Calculated results with some random noise added

cubic In2O3, Mo on In's site next to Zn on In's site | approximate HSE06 (remark: at or just beyond a band edge in HSE06) | E(+1/0) − E_VBM 2.34 eV
4H-SiC (P63mc), one Sc atom in place of a host Si atom as a nearest neighbour of the Mg-on-Si substitution | approximate HSE06 | ε(-2/-3) − E_V 1.82 eV